Q: What does ML-DFT (r2SCAN) give for a-Al2O3 with a crystalline Zr3TaC4 metal gate (remark: a learned potential made the glass)?
A: The unrelaxed work of separation is 1.37 J/m².

Q: What does ML-DFT (r2SCAN) give for a-ZrO2 with a crystalline Rh metal gate, with 4.5 O/nm² at the interface (remark: a learned potential made the glass)?
A: The unrelaxed work of separation is 1.85 J/m².

Q: What does ML-DFT (r2SCAN) give for a-SiO2 with a Sr3Si metal gate (remark: a learned potential made the glass)?
A: The unrelaxed work of separation is 2.76 J/m².

Q: What does ML-DFT (r2SCAN) give for a-Al2O3 with a Rh3Zn metal gate (remark: a learned potential made the glass)?
A: The unrelaxed work of separation is 1.27 J/m².

Task: estimate the ML-DFT (r2SCAN) result for crystalline AuScN2 on amorphous HfO2 with 4.5 O/nm² between them (remark: a learned potential made the glass).
Answer: unrelaxed work of separation 3.67 J/m²

Task: estimate the ML-DFT (r2SCAN) result for crystalline Hf3TaN4 on amorphous SiO2 (remark: a learned potential made the glass).
Answer: unrelaxed work of separation 0.54 J/m²

Task: estimate the ML-DFT (r2SCAN) result for a-Al2O3 with a crystalline Cr3VC4 metal gate (remark: a learned potential made the glass).
Answer: unrelaxed work of separation 0.93 J/m²

Task: estimate the ML-DFT (r2SCAN) result for a-HfSiO4 with a Sb3Si metal gate (remark: a learned potential made the glass).
Answer: unrelaxed work of separation 0.26 J/m²

Q: What does ML-DFT (r2SCAN) give for crystalline Zr3TaN4 on amorphous ZrO2 (remark: a learned potential made the glass)?
A: The unrelaxed work of separation is 1.98 J/m².

Task: estimate the ML-DFT (r2SCAN) result for a-Al2O3 with a crystalline TaV metal gate (remark: a learned potential made the glass).
Answer: unrelaxed work of separation 3.55 J/m²

Q: What does ML-DFT (r2SCAN) give for Lu3Tl on amorphous HfO2 (remark: a learned potential made the glass)?
A: The unrelaxed work of separation is 3.68 J/m².

Task: estimate the ML-DFT (r2SCAN) result for a-Al2O3 with a Sn3Ta metal gate (remark: a learned potential made the glass).
Answer: unrelaxed work of separation 0.42 J/m²